Estimates for ideal, clean interfaces

{"compound": "hexagonal K3Sb(0001)/hexagonal AlN(0001)A junction", "method": "ML-predicted r2SCAN+rVV10", "interfacial work of separation [J m⁻²]": 1.1}
{"compound": "rhombohedral NaLuS2(10-14)/orthorhombic Bi2SiO5(100) junction", "method": "ML-predicted r2SCAN+rVV10", "interfacial work of separation [J m⁻²]": 1.07}